Estimates, from a fitted model

For each compound: ML-estimated band gap [eV]; ML-estimated bulk modulus [GPa]; ML-estimated total thermal conductivity [W/(m K)]
YbSc3Zn4O10 = 3.6 154 5.5
PrZn3As3 = 0.32 65 2.2
Na2Bi2SiS6 [No. 9] = 1.8 31.1 0.66
Ca4Sb2S = 1.4 45.1 1.5
BiSCl0.9I0.1 = 1.8 29.8 0.80
LiGa0.28In0.72Te2 = 1.8 29.0 2.3
Al0.91Ga0.09As = 2.2 74 23
Rb3Al4Cu5Cl25 = 2.8 13.4 0.9
BeGa2PbS5 = 2.8 48.9 1.2
NdSm6Bi2ClO13 = 3.2 105 1.1
AlV4Se8 [No. 216] = 0.19 88 2.0
CsNd3DyCr3S11 = 1.3 68 0.8
Mg2DyBi2 = 0.10 43.0 3.2
Rb1.97K0.03TeI6 = 1.4 13.8 0.47
Hf2Se5 = 1.0 40.6 3.1
YbLa2BO6 = 3.7 137 3.2
RbGaSn2S6 = 2.7 24.6 1.0
SrSeI = 2.2 27.3 0.66
Sn0.78Ge0.22Se = 0.9 34.4 0.9
EuAg3B5S10 = 2.0 37.5 1.5
CoTiS3 [No. 148] = 0.33 70 2.6
Na4.9Ag0.1Pd2S5 = 1.5 35.0 1.4
Ag3In3Rb2S7 = 2.2 32.5 0.64
CoPb8Se3Br13 = 2.2 23.8 0.43